Q: What does ML-r²SCAN+rVV10 give for a-B35C33H32 (2.374 g/cm3) (remark: a learned potential made the glass)?
A: The formation energy E_f is 0.28 eV atom⁻¹.

Q: What does ML-r²SCAN+rVV10 give for cubic MgSe [Pa-3] (remark: without LO-TO splitting)?
A: The highest phonon wavenumber at q = 0 (without LO–TO splitting) is 302 cm-1.

Q: What does ML-DFT-r2SCAN give for Zr5Si3 on 4H-SiC(000-1)?
A: The interfacial energy is 1.82 J m⁻².

Task: estimate the ML-DFT-r2SCAN result for a-(Bi2O3)0.389(SiO2)0.25(HfO2)0.222(TiO2)0.139 (remark: a learned potential made the glass).
Answer: static k value 21.3

Q: What does ML-HSE06+SOC give for a Ge/GexHg1−xS (x = 0.4375) heterostructure on a (001) Si0.34375Ge0.65625 substrate (remark: this method failed a lab check)?
A: The valence-band edge of Ge above that of Ge0.4375Hg0.5625S is 1.11 eV.

Q: What does ML-DFT-HSE06 give for the monoclinic GaTi2SbO8(001) surface [P2/c] (from the bulk band edges)?
A: The E_vac − E_VBM is 8.52 eV.

Q: What does ML-DFT-HSE06 give for triclinic H26C25O4 [P-1]?
A: The ion-clamped dielectric constant is 2.75.

Q: What does ML-DFT-r2SCAN give for the (010) surface of Cu2CdSiSeS3 [Cm]?
A: The specific surface energy is 0.59 J m⁻².

Task: estimate the ML-DFT-r2SCAN result for Mo3Tc deposited on a-Al2O3 (remark: a learned potential made the glass; this method failed a lab check).
Answer: eWF 4.01 eV

Q: What does ML-DFT-r2SCAN give for a dilute Rh solute in Mn [I-43m]?
A: The solution energy relative to the elemental solute is -1.08 eV.

Q: What does ML-DFT-r2SCAN give for monoclinic TmAl3CoNi9 [Cm]?
A: The K0 is 174 GPa.

Q: What does ML-r²SCAN with HSE06 band edges give for the Ru2B3/ZnSe(110) metal-semiconductor junction (remark: this method failed a lab check)?
A: The barrier height ΦBn is 0.76 eV.

Task: estimate the ML-r²SCAN+rVV10 result for I-42d AgGaSe2(110) on Fm-3m CaO(100) (remark: this method failed a lab check).
Answer: work per unit area to separate the interface into two free surfaces 0.56 J m⁻²

Task: estimate the ML-r²SCAN+rVV10 result for a film of Al(111) on Li2O(110) (remark: this method failed a lab check).
Answer: reversible work per unit area to separate the interface into two free surfaces 1.08 J m⁻²

Task: estimate the ML-DFT-r2SCAN result for the cubic RuSn2(111) surface [Fm-3m].
Answer: work function φ 4.41 eV

Q: What does ML-r²SCAN with HSE06's shift give for a-(Nb2O5)0.923(HfO2)0.077 (remark: a learned potential made the glass; this method failed a lab check)?
A: The estimated Tauc band gap is 4.14 eV.

Q: What does ML-r²SCAN+rVV10 give for Rb2CoNi2S4 [Fmmm]?
A: The conduction-band effective mass is 1.45 m₀.

Task: estimate the ML-r²SCAN+rVV10 with HSE06 band edges result for P63/mcm Ti5Si3(10-10) on I41/a CaMoO4(112), fit 2 (remark: this method failed a lab check).
Answer: barrier height ΦBn 0.37 eV

Task: estimate the ML-r²SCAN+rVV10 with HSE06 band edges result for the Mg3Sb2(10-11) (P-3m1)/Ba2OTe(001) (P4/nmm) heterointerface.
Answer: valence-band edge of Mg3Sb2 above that of Ba2OTe 1.62 eV

Q: What does ML-r²SCAN+rVV10 give for the tetragonal Cu3GeTe4(001) surface [I-42m]?
A: The work function φ is 5.09 eV.

Task: estimate the ML-r²SCAN+rVV10 result for ML Bi2Se3 contacted by TaC(100).
Answer: unrelaxed W_sep 0.73 J m⁻²

Q: What does ML-r²SCAN with HSE06 band edges give for substitutional Se on the P site in rhabdophane-type SmPO4 [P6422] (remark: further charges may be stable; 4f levels left out)?
A: The E(+/0) - E_VBM is 3.66 eV.

Task: estimate the ML-r²SCAN with HSE06's shift result for amorphous Pt61W21Ge10Ti8 oxide (remark: a learned potential made the glass; this method failed a lab check).
Answer: estimated Tauc band gap 3.68 eV

Q: What does ML-r²SCAN with HSE06 band edges give for NbNi3 on diamond(111) (remark: this method failed a lab check)?
A: The barrier height ΦBn is 4.29 eV.

Task: estimate the ML-DFT-r2SCAN result for rhombohedral La2HfRu9 [R-3m].
Answer: ΔEf -0.07 eV atom⁻¹

Q: What does ML-DFT-r2SCAN give for the orthorhombic YNi4Ge(111) surface [Cmmm]?
A: The specific surface energy is 1.89 J m⁻².

Task: estimate the ML-r²SCAN+rVV10 with HSE06 band edges result for Cmcm Pd3S(001) on I-4 ZnAl2Se4(001) (remark: this method failed a lab check).
Answer: barrier height ΦBn 1.79 eV

Q: What does ML-r²SCAN+rVV10 give for monoclinic RuSiOP5H12F7 [Pc]?
A: The conduction-band effective mass is 4.1 m₀.

Q: What does ML-r²SCAN+rVV10 with HSE06 band edges give for ML GaTe contacted by Tl(10-10) (remark: this method failed a lab check)?
A: The barrier height ΦBn is 0.39 eV.

Task: estimate the ML-HSEsol result for tetragonal FrPaS3 [I4/mcm].
Answer: estimated energy band gap 2.13 eV

Q: What does ML-DFT-r2SCAN give for a neutral O-site vacancy in monoclinic HfNb2O7 [P21] (O-rich)?
A: The ΔEf is 5.39 eV.

Task: estimate the ML-DFT-HSE06 result for substitutional P on the C site in orthorhombic KB4C2N3 [Amm2] (remark: further charges may be stable).
Answer: E(+/0) - E_VBM 1.90 eV